Estimates for ideal, clean interfaces

Compound, Theory, Remark, Result
cubic AlP(100)/antiperovskite K3OI(100), estimated r2SCAN+rVV10, -, work of separation (WoS) 2.4 J m⁻²
P63/mmc Ta2GaC(0001) on P63mc AlN(0001)B, estimated r2SCAN+rVV10, this method failed a lab check: work of separation, work of separation (WoS) 4.3 J m⁻²
cubic Ir(111)/hexagonal LaCu2(0001), estimated r2SCAN+rVV10, -, work of separation (WoS) 3.8 J m⁻²
cubic YP(100)/B2 VTc(100), estimated r2SCAN+rVV10, -, work of separation (WoS) 2.9 J m⁻²
hexagonal Ta3AlC2(0001)/hexagonal PdTe(0001), estimated r2SCAN+rVV10, -, work of separation (WoS) 3.5 J m⁻²
AgMg(110) on Al2O3(100) (β-gallia structure), estimated r2SCAN+rVV10, this method failed a lab check: a work of adhesion's change between two substrates, interfacial cleavage energy 0.5 J m⁻²
I-4 Cu2ZnSnSe4(100) on I41/a BaWO4(001), estimated r2SCAN+rVV10, -, work of separation (WoS) 0.3 J m⁻²
Pm-3m YAg(111) on R-3m TlBiTe2(0001), estimated r2SCAN+rVV10, this method failed a lab check: work of separation, work of separation (WoS) 1.9 J m⁻²
orthorhombic SrSn(010)/tetragonal Fe2B(101), estimated r2SCAN+rVV10, -, work of separation (WoS) 1.5 J m⁻²
α2-Ti3Al(0001)/hexagonal Sr(0001), estimated r2SCAN+rVV10, -, work of separation (WoS) 1.9 J m⁻²
Pm-3n V3Sn(110) on P3221 SiO2(10-10), estimated r2SCAN+rVV10, this method failed a lab check: work of separation, work of separation (WoS) 3.4 J m⁻²
rhombohedral Bi2Se3(0001)/orthorhombic BaSiO3(001), estimated r2SCAN+rVV10, -, work of separation (WoS) 0.3 J m⁻²
cubic LaRh2(110)/fcc Al(100), estimated r2SCAN+rVV10, -, work of separation (WoS) 3.5 J m⁻²
fcc Pb(100)/antifluorite Na2Te(111), estimated r2SCAN+rVV10, this method failed a lab check: work of separation, work of separation (WoS) 0.3 J m⁻²
tetragonal AuI(001)/hexagonal BeO(10-10), estimated r2SCAN+rVV10, -, work of separation (WoS) 0.3 J m⁻²
orthorhombic Si2N2O(010)/TiSi2-type RuAl2(111), estimated r2SCAN+rVV10, -, work of separation (WoS) 2.5 J m⁻²